Neither calculated nor measured, every value below is a machine-learned model's estimate of what the named method would find. Some random noise has been added.

Note on the VN (rock salt)/Si(110) interface with one Au atom in an interstitial position (remark: an idealized interface): interfacial segregation energy (energy at the preferred interface site, taking the semiconductor interior as zero) with ML-r²SCAN is about -1.5 eV.
As for Zr at an interstitial site located at the Si(111)/Hf3Si2 boundary (remark: an idealized interface), the segregation energy (minimum dopant energy over interface sites minus its energy within the semiconductor) with ML-r²SCAN comes out at about -2.1 eV.
Here the minimum segregation energy (interface minus semiconductor interior, at the most favourable site) for substitutional Al at the buried interface of Ta2Si-covered Si(001) (remark: an idealized interface) is given by ML-r²SCAN as -1.16 eV.
Turning to one Pd atom in an interstitial position at an interface site in the VIr3/Si(111) stack (remark: an idealized interface), the ML-r²SCAN interface segregation energy (lowest-energy interface site minus semiconductor bulk site) amounts to -1.7 eV.
Entry for Sb at a site normally held by Si where a-Ti0.8B0.2O1.63N0.18 meets SiGe(001) (remark: an idealized interface; a learned potential made the glass): ML-r²SCAN segregation energy (best interface site versus semiconductor bulk, negative values favour pile-up) = -0.3 eV.
System: P at a site normally held by Ge at the Ge(001) face beneath a layer of Cu (remark: an idealized interface); functional: ML-r²SCAN; segregation energy (best interface site versus semiconductor bulk, negative values favour pile-up): -1.23 eV.
